Estimates, from a fitted model

compound | ML-estimated lattice parameter [angstroms]
TiAlFe1.28Ni0.72 (space group Fm-3m): 6.110
KScGa4S8 (space group F-43m): 8.26
Cu0.68Mn0.32Fe2O4 (space group Fd-3m): 8.76
CsTa6I11 (space group P6322): 9.93
Li3Cr3Si2O13 (space group P-62c): 7.64
VAl (space group Pm-3m): 3.028
Cs3Os (space group Fm-3m): 8.50
Mn3AsS4Br (space group P63mc): 6.84